Surrogate-model predictions

ML-estimated r2SCAN+rVV10 predicts that SrAg5(0001)/HfH2(101) has a work of separation of 1.86 J/m².

ML-estimated r2SCAN+rVV10 gives Ru2Si(010)/InGaAs2(100) [zincblende (110)] (remark: this method failed a lab check: work of separation) a work of separation of 2.29 J/m².

ML-estimated r2SCAN+rVV10 gives PtSe2(0001)/ZrRh3(111) a work of separation of 2.1 J/m².

ML-estimated r2SCAN+rVV10 gives P-3m1 PdTe2(0001) on P63/mmc Os(0001) a work of separation of 2.27 J/m².

ML-estimated r2SCAN+rVV10 predicts that Pm-3m SmRh(111) on R-3m Bi2Te3(0001) (remark: this method failed a lab check: work of separation) has a work of separation of 1.94 J/m².

ML-estimated r2SCAN+rVV10 gives Fm-3m Co2FeAl(111) on Pnma ZrPtGe(001) a work of separation of 4.53 J/m².

ML-estimated r2SCAN+rVV10 gives anatase-structured TiO2(001) covered by Ta(110) (remark: this method failed a lab check: a work of adhesion's change between two substrates) a work of separation of 2.7 J/m².

ML-estimated r2SCAN+rVV10 predicts that Gd2BiO2(001)/BaZrO3(100) (remark: this method failed a lab check: work of separation) has a work of separation of 1.98 J/m².